Estimated by a model fitted to DFT

With estimated r²SCAN+rVV10, we obtain for cubic LiI(100) with a cubic LaZn(100) overlayer (remark: this method failed a lab check: work of separation) a work of separation of 0.59 J/m².

Calculations on tetragonal Ba₂CaWO₆(001) with a cubic PbS(100) overlayer with estimated r²SCAN+rVV10 yield a work of separation of 1.12 J/m².

With estimated r²SCAN+rVV10, we obtain for orthorhombic AlInN₂(100) [wurtzite (11-20)] with an orthorhombic perovskite SrRuO₃(010) overlayer (remark: this method failed a lab check: work of separation) a work of separation of 3.43 J/m².

With estimated r²SCAN+rVV10, we obtain for monoclinic SrBiO₃(011) with an orthorhombic SrCO₃(001) overlayer a work of separation of 1.13 J/m².

Calculations on orthorhombic HfSi(210) with a cubic Nb₃Al₂C(100) overlayer with estimated r²SCAN+rVV10 yield a work of separation of 3.14 J/m².

With estimated r²SCAN+rVV10, we obtain for rhombohedral BaGeF₆(11-20) with an orthorhombic VB(111) overlayer (remark: this method failed a lab check: work of separation) a work of separation of 0.62 J/m².

With estimated r²SCAN+rVV10, we obtain for R-3 Pd20Te7(11-20) on I41md NbAs(103) a work of separation of 2.03 J/m².

With estimated r²SCAN+rVV10, we obtain for the Pd(001)/LiNbO₃(11−20) interface (remark: this method failed a lab check: a work of adhesion's change between two substrates) a work of separation of 1.04 J/m².

With estimated r²SCAN+rVV10, we obtain for cubic ErSb(100) with a cubic ScSb(100) overlayer a work of separation of 1.53 J/m².

With estimated r²SCAN+rVV10, we obtain for tetragonal CaHI(001) with a cubic AlP(100) overlayer a work of separation of 0.33 J/m².

Calculations on cubic PtAl(100) with an orthorhombic Zr₃AlN(021) overlayer with estimated r²SCAN+rVV10 yield a work of separation of 3.47 J/m².

Calculations on I4/mmm In(101) on Pm-3m Sr3SnO(110) with estimated r²SCAN+rVV10 yield a work of separation of 1.15 J/m².

With estimated r²SCAN+rVV10, we obtain for monoclinic Y₂Si₂O₇(110) with a cubic Co₂MnSi(111) overlayer (remark: this method failed a lab check: work of separation) a work of separation of 1.53 J/m².

With estimated r²SCAN+rVV10, we obtain for Pm-3m SmRh(110) on I4/mmm NbGa3(101) a work of separation of 2.94 J/m².

Calculations on C54 RuAl₂(111) with a face-centered cubic Rh(110) overlayer with estimated r²SCAN+rVV10 (remark: this method failed a lab check: work of separation) yield a work of separation of 4.83 J/m².

Calculations on orthorhombic BaI₂(100) with a tetragonal NbRu(110) overlayer with estimated r²SCAN+rVV10 (remark: this method failed a lab check: work of separation) yield a work of separation of 0.87 J/m².